Estimates for ideal, clean interfaces

With ML-r2SCAN+rVV10, we obtain for a film of AgCd2GaS4(010) on Ga2Te5(100) a work of separation W_sep of 0.4 J m⁻².
Calculations on the interface between Ir(001) and zircon-type YPO4(100) with ML-r2SCAN+rVV10 (remark: this method failed a lab check: a work of adhesion's change between two substrates) yield a work of separation W_sep of 1 J m⁻².
Calculations on a film of Pd3S(110) on KAs(001) with ML-r2SCAN+rVV10 (remark: this method failed a lab check: work of separation) yield a work of separation W_sep of 1.2 J m⁻².
With ML-r2SCAN+rVV10, we obtain for a film of rhombohedral LaAlO3(10-14) on CsAuCl3(112) a work of separation W_sep of 0.7 J m⁻².